Estimates, from a fitted model

Columns: ML-estimated enthalpy of formation [eV/atom]; ML-estimated thermal conductivity [W/(m K)]
NaH2Cl3 is -1.19, 1.48
lithium monoboride is -0.27, 26.8
LuSi3 is -0.38, 24.0
ZrSi0.273C0.637 is -1.01, 25.4
CBr is 0.10, 2.70
AsCl5 is -0.59, 1.33
Sn2PtS6 is -0.50, 7.8
zirconium tetraiodide (C2/c) is -1.01, 0.76
MnIn is -0.02, 20.1
scandium iodide is -1.40, 1.24
CsAuBr4 is -0.88, 0.391
KNdSnSe4 is -1.31, 0.87
NiMoS4 is -0.56, 5.0
Sr2HgP2F16 is -3.07, 0.79
Sc0.01La0.99H1.9 is -0.72, 27.5
chromium diarsenide is -0.22, 6.4